Estimated by a model fitted to DFT

Within ML-predicted HSE06, interstitial oxygen neighboring a barium substitutional on aluminum (O_i–Ba_Al) in α-aluminium oxide is found to have a binding energy of the complex (neutral pair from neutral constituents, energy cost of separating the pair) of 1.42 eV. Within ML-estimated HSE06, a nitrogen substitutional on oxygen neighboring an aluminum substitutional on gallium (N_O–Al_Ga) in β-gallia [C2/m] is found to have a binding energy of the complex (Al_Ga[0] + N_O[3+] → (Al_Ga-N_O)[3+], energy cost of separating the pair) of -0.31 eV.